UCdBa2O6 [Fm-3m, #225], neutral vacancy on the O sublattice (V_{O}), oxygen-rich environment by ML-DFT (r2SCAN) → defect formation energy 4.2 eV
AlFeSb2O8 [P21], neutral Fe vacancy, Fe-rich by ML-r²SCAN+U → defect formation energy 9.4 eV
Ti2ON [R-3m, #166], neutral vacancy on the N sublattice (V_{N}), nitrogen-rich environment by ML-DFT (r2SCAN) → defect formation energy 3.3 eV
Hf2IrPtInSb [R3m], neutral Pt vacancy, Pt-rich by ML-DFT (r2SCAN) → defect formation energy 3.3 eV